Surrogate-model predictions

Vacancy-mediated As_Si (V_Si partner), q = -1 in SiC [F-43m] (3C) was studied in ML-r2SCAN, where its migration barrier equals 3.83 eV. Within ML-HSE06, the Mn interstitial with interstitial Mn as its nearest neighbour in silicon is found to have a binding energy (positive if they attract) (Mn_i(0) + Mn_i(+1) → Mn_i–Mn_i(+1)) of 1.04 eV. Substitutional Zr on the Hf site directly beside a single Li atom replacing Hf in m-HfO2 was studied in estimated HSE06 (remark: shallow levels aren't counted), where its depth of the -1/-3 level below the CBM equals 3.96 eV.